ML estimates

YScSiS [No. 63] by ML-DFT-r2SCAN -> E_f -1.6 eV per atom
Cu2Ni9Au [P4/mmm] by ML-DFT-r2SCAN -> E_f 0.1 eV per atom